According to ML-r²SCAN, KScN₄H₈ (#15) has a hole effective mass m_p* of 6.2 m_0.